Machine-learning estimates, not calculations

Crystal, System, Method, Remark, (3-/5-) thermodynamic transition level above the valence band edge [eV]
ferroelectric orthorhombic HfO2, Cd_{Hf}–W_{Hf} center, surrogate DFT-HSE06, shallow levels aren't counted, 5.42